formula, space group, theory, remark, result
Fm-3m TaN(100) on P-4m2 InGaP2(100) [zincblende (110)], -, ML-r2SCAN+rVV10, this method failed a lab check, interfacial work of separation 1.45 J/m2
triclinic Ta₇La₈PO₃₂, P1, "ML-HSE06, on the structure from r2SCAN", -, high-frequency dielectric constant (HSE06) 4.01